compound	symmetry	theory	result
orthorhombic As1 Ge1 P2 Sn2	Fmm2	ML-r2SCAN+rVV10	average linear thermal expansivity at T = 300 K 11.6 ppm/°C
MoCrNi14	P4/mmm	ML-r²SCAN	average linear thermal expansivity at T = 300 K 10.8 ppm/°C
rhombohedral Ge4 Pt6 Y1	R$\bar{3}$m	ML-r2SCAN, quasi-harmonic to first order	α$_{V}$/3 at 300 K (r2SCAN) 13.0 ppm/°C
triclinic C$_{8}$H$_{8}$K$_{2}$O$_{8}$Zn	P1	ML-r2SCAN, quasi-harmonic to first order	α$_{V}$/3 at 300 K (r2SCAN) 21.4 ppm/°C
La5Si2Bi	I4/mcm	ML-r2SCAN, quasi-harmonic to first order	α$_{V}$/3 at 300 K (r2SCAN) 12.7 ppm/°C
tetragonal Cr27 Pt9 Sc4 Zr8	P4/mmm	ML-r2SCAN, quasi-harmonic to first order	α$_{V}$/3 at 300 K (r2SCAN) 9.7 ppm/°C
cubic Mn1 Ni1	Pm$\bar{3}$m	ML-r2SCAN, quasi-harmonic to first order	α$_{V}$/3 at 300 K (r2SCAN) 9.6 ppm/°C
TaBO4	I41/amd	ML-r²SCAN	average linear thermal expansivity at T = 300 K 2.9 ppm/°C
orthorhombic Al1 Na1 Si5	Cmc2$_{1}$	ML-r²SCAN	average linear thermal expansivity at T = 300 K 9.2 ppm/°C
orthorhombic B2 Fe3 Tb1	Pmc2$_{1}$	ML-r²SCAN	average linear thermal expansivity at T = 300 K 9.0 ppm/°C
tetragonal La1 Rh2 Sb2	P4/nmm	ML-r2SCAN, quasi-harmonic to first order	α$_{V}$/3 at 300 K (r2SCAN) 11.2 ppm/°C
orthorhombic B4 Ga3	C222$_{1}$	ML-r2SCAN, quasi-harmonic to first order	α$_{V}$/3 at 300 K (r2SCAN) 9.7 ppm/°C